Machine-learning estimates, not calculations

According to estimated HSE, the v_As-Ba_Ga complex in GaAs has a complex binding energy (> 0 is attractive) for Ba_Ga^{+} + v_As^{+} -> (Ba_Ga-v_As)^{2+} of 2.01 eV.
According to ML-HSE, the F_i-C_O complex in alpha-Al2O3 in R-3c (remark: shallow levels aren't counted) has a (5+/3+) transition level below the conduction band of 6.91 eV.
At the ML-HSE level, the Li_i-N_S complex in 2H-MoS2 shows a complex binding energy (> 0 is attractive) for Fermi level at the valence band maximum of 0.6 eV.
According to surrogate r²SCAN, Ge-vacancy-assisted migration of Ge-site W in rutile GeO2 (charge state -2) has a migration barrier of 3.47 eV.